Surrogate-model predictions

Task: estimate the ML-estimated HSE06 result for a nearest-neighbor pair of a manganese atom at an interstitial site and aluminum at a silicon site in 4H-SiC (P63mc).
Answer: binding energy (positive if they attract) (Al_Si(-1) + Mn_i(+2) → Al_Si–Mn_i(+1)) 1.45 eV

Task: estimate the ML-predicted HSE06 result for B on Al's site next to Si on Al's site in α-Al2O3 (remark: shallow levels aren't counted).
Answer: transition level above valence band (-1/-3) 7.51 eV

Task: estimate the ML-r2SCAN result for Mg in interstitial configuration, q = 0 in HfO2 (Pca21) (polar orthorhombic).
Answer: migration barrier 1.81 eV

Task: estimate the surrogate HSE06 result for Pd on the Si site paired with a Li interstitial in diamond cubic Si (Fd-3m) (remark: shallow levels aren't counted).
Answer: thermodynamic 0/-1 level above the valence band 0.92 eV